Estimates for ideal, clean interfaces

At the estimated r2SCAN+rVV10 level, a Ba3P2O8(0001)/K2Se(111) stack shows a work of separation of 0.81 J/m^2.